Values estimated by a neural network for materials that may not exist

ML-DFT-r2SCAN run on Cs8Pr4InSe7S8 [P2] finished: CBM effective mass = 1.25 m₀
ML-DFT-r2SCAN run on Sr(ClO4)2 [#70] (remark: without LO-TO splitting) finished: ω_max(Γ) = 1226 cm^-1
ML-r²SCAN with HSE06 band edges run on La2Zr2O7 [Fd-3m], Nb on Zr's site (remark: further charges may be stable) finished: ε(+1/0) − Ev = 4.17 eV
ML-DFT-r2SCAN run on RbCoC4S4 [R3] finished: CBM effective mass = 5.0 m₀